These notes report only estimates from a machine-learned model of what the named methods would give, not calculations or measurements. Some random noise has been added.

The predicted dopant segregation energy (best interface site relative to the semiconductor interior, negative if the interface is preferred) for a single Ni interstitial in the interfacial region of a-SiO1.22N0.52/Si(100) (remark: an idealized interface; a learned potential made the glass), using ML-r2SCAN, is 0.0 eV.
Checked the ML-HSE06 pair binding energy (positive means attraction) for neutral defects for interstitial Hf next to interstitial W in zinc-blende SiGe (F-43m, an ordered alloy) and got about 1.2 eV.
This section concerns P on the Si sublattice at the interface that Si(110) forms with HfGe2 (remark: an idealized interface), whose dopant segregation energy (best interface site relative to the semiconductor interior, negative if the interface is preferred) in ML-r2SCAN is -1.3 eV.
System: Cr on Si's site next to La on Ge's site in zinc-blende SiGe (F-43m, an ordered alloy); functional: ML-HSE06; binding energy (positive if they attract) (between neutral defects): about 2.2 eV.
In this work, the Eb for neutral pair from neutral constituents (energy cost of separating the pair) for Nb on Ge's site next to interstitial vanadium in diamond-cubic Ge (Fd-3m) at the ML-HSE06 level is 1.7 eV.
Property: binding energy (positive if they attract) (between neutral defects); system: H on Si's site next to interstitial Zr in zinc-blende SiGe (F-43m, an ordered alloy); ML-HSE06 value: about 3.00 eV.
Note on the Rh(111)/tetragonal zirconia-type HfO2(001) stack with 13.1 atoms of P per square nanometre between the layers (remark: this method failed a lab check: a work of adhesion's change between two substrates): interfacial work of separation (both surfaces relaxed, impurity retained by the one that binds it more strongly) with ML-r2SCAN+rVV10 is about 0.5 J m-2.
For Br on As's site next to Zn on Al's site in zinc-blende AlAs (F-43m), the E_bind (neutral pair from neutral constituents, positive if bound) at the ML-HSE06 level of theory is 2.61 eV.
ML-r2SCAN energy of segregation (dopant at the optimal interface site minus dopant in the semiconductor) for the Zr2Si/Ge(100) interface with Fe at an interstitial site (remark: an idealized interface): -3.1 eV.
Our ML-r2SCAN estimate of the segregation energy (best interface site versus semiconductor bulk, negative values favour pile-up) for one S atom in place of a host Si atom at the plane of contact between Ti and Si(100) (remark: an idealized interface) is -2.4 eV.
[ML-HSE06] The Eb (energy released on pairing) for neutral defects for an In-for-Ti substitution adjacent to a Sc interstitial in anatase TiO₂ is about 3.7 eV.
In the ML-r2SCAN description of As on a host lattice site located at the Ge(111)/Li boundary (remark: an idealized interface), the best-site segregation energy (interface minus semiconductor interior) is about -0.89 eV.
Method: ML-r2SCAN+rVV10; property: relaxed separation work; structure: Ag(111) deposited over Mg at a dose of 1.2e15 cm^-2 on Ca-terminated CaSnO3(010) (remark: this method failed a lab check: a work of adhesion's change between two substrates); value: 1.8 J m-2.
Note on an interstitial Zr atom placed at the PdIn-on-Ge(100) interface (remark: an idealized interface): dopant segregation energy (best interface site relative to the semiconductor interior, negative if the interface is preferred) with ML-r2SCAN is -2.4 eV.
For a system consisting of the N_O–Ptᵢ complex in C-type Sc₂O₃, the ML-HSE06 binding energy Eb for neutral pair from neutral constituents (positive means attraction) is 4.4 eV.
The ML-r2SCAN+rVV10 result for the interfacial work of separation of Ir(111) on Al-terminated Ti3AlC2(0001) with 0.67 ML of O between them (remark: this method has passed no lab check, and failed one on pairs that react) is about 3.3 J m-2.
For the a-Dy0.9Si0.1O1.55/SiGe(100) heterointerface hosting Te on a host lattice site (remark: an idealized interface; a learned potential made the glass), the bulk-to-interface transfer energy (dopant energy at the best interface site minus that in the semiconductor) at the ML-r2SCAN level of theory is about -1.18 eV.
For the association energy for neutral defects (positive means attraction) for a vacancy of O next to interstitial Ta in rutile SnO2 (P42/mnm), the ML-HSE06 value is 1.00 eV.
